Machine-learning estimates, not calculations

According to ML-estimated r²SCAN+rVV10, A15 Cr$_3$Si(100)/rhombohedral NaScO$_2$(10$\bar{1}$4) (remark: this method failed a lab check: work of separation) has an ideal work of separation of 1.49 J/m2.
According to ML-estimated r²SCAN+rVV10, tetragonal NbAs(001)/tetragonal TaRu(111) has an ideal work of separation of 4.58 J/m2.
At the ML-estimated r²SCAN+rVV10 level, orthorhombic HfTe$_5$(021)/cubic antiperovskite Ca$_3$PN(110) (remark: this method failed a lab check: work of separation) shows an ideal work of separation of 0.82 J/m2.
According to ML-estimated r²SCAN+rVV10, tetragonal VNi$_3$(112)/hexagonal Be(10$\bar{1}$0) has an ideal work of separation of 4.89 J/m2.
At the ML-estimated r²SCAN+rVV10 level, orthorhombic Al$_2$TiO$_5$(010)/orthorhombic MoO$_3$(100) shows an ideal work of separation of 0.23 J/m2.
According to ML-estimated r²SCAN+rVV10, Fm-3m PbS(110) on Fm-3m Rb2Se(110) has an ideal work of separation of 0.72 J/m2.
At the ML-estimated r²SCAN+rVV10 level, Fm-3m NaBr(110) on Pnma SrHfO3(001) shows an ideal work of separation of 1.06 J/m2.
According to ML-estimated r²SCAN+rVV10, tetragonal Mn$_2$Au(001)/trigonal MgBr$_2$(0001) (remark: this method failed a lab check: work of separation) has an ideal work of separation of 0.3 J/m2.
According to ML-estimated r²SCAN+rVV10, Pnma Ca2SiO4(110) on Pbcm CaNb2O4(011) has an ideal work of separation of 1.32 J/m2.
According to ML-estimated r²SCAN+rVV10, CsCl-type HoRh(111)/hexagonal Re(0001) has an ideal work of separation of 3.89 J/m2.
At the ML-estimated r²SCAN+rVV10 level, hexagonal Be(0001)/rhombohedral LaCuO$_2$(01$\bar{1}$2) (remark: this method failed a lab check: work of separation) shows an ideal work of separation of 1.61 J/m2.
At the ML-estimated r²SCAN+rVV10 level, Fe2P-type Pd$_2$Si(10$\bar{1}$0)/cubic PbS(100) (remark: this method failed a lab check: work of separation) shows an ideal work of separation of 1.25 J/m2.
According to ML-estimated r²SCAN+rVV10, cubic HfW$_2$(111)/α-B$_6$O(0001) (remark: this method failed a lab check: work of separation) has an ideal work of separation of 5.56 J/m2.
At the ML-estimated r²SCAN+rVV10 level, cubic Pd$_3$Sn(100)/cubic Ca(110) shows an ideal work of separation of 2.89 J/m2.
At the ML-estimated r²SCAN+rVV10 level, I4/mmm Pt2Si(100) on C2/m Ni3Sn4(001) shows an ideal work of separation of 2.6 J/m2.
At the ML-estimated r²SCAN+rVV10 level, monoclinic ScNbO$_4$(010)/orthorhombic Ge$_2$ON$_2$(010) shows an ideal work of separation of 2.08 J/m2.
According to ML-estimated r²SCAN+rVV10, hexagonal MgB$_2$(10$\bar{1}$0)/monoclinic Y$_2$Si$_2$O$_7$(010) (remark: this method failed a lab check: work of separation) has an ideal work of separation of 1.87 J/m2.
At the ML-estimated r²SCAN+rVV10 level, the Rh(111)/Ti$_5$Si$_3$(10$\bar{1}$0) (Mn5Si3 type) interface (remark: this method has passed no lab check, and failed one on pairs that react) shows an ideal work of separation of 5.73 J/m2.
According to ML-estimated r²SCAN+rVV10, fluorite-type PtIn$_2$(111)/γ-Ni(100) has an ideal work of separation of 2.58 J/m2.
At the ML-estimated r²SCAN+rVV10 level, face-centered cubic Al(110)/orthorhombic TiSi(110) shows an ideal work of separation of 2.21 J/m2.
According to ML-estimated r²SCAN+rVV10, Pnma ZrPtGe(100) on P-4m2 Ga2AsP(100) [zincblende (110)] (remark: this method failed a lab check: work of separation) has an ideal work of separation of 2.61 J/m2.
According to ML-estimated r²SCAN+rVV10, cubic BaMoO$_3$(110)/orthorhombic CsCuO(110) (remark: this method failed a lab check: work of separation) has an ideal work of separation of 0.39 J/m2.
According to ML-estimated r²SCAN+rVV10, Fm-3m InTe(100) on Ima2 Ba2In2O5(100) (remark: this method failed a lab check: work of separation) has an ideal work of separation of 2 J/m2.
At the ML-estimated r²SCAN+rVV10 level, Ce(001) on MoN-ended MoN(11−20) (δ-MoN structure) (remark: this method has passed no lab check, and failed one on pairs that react) shows an ideal work of separation of 3.59 J/m2.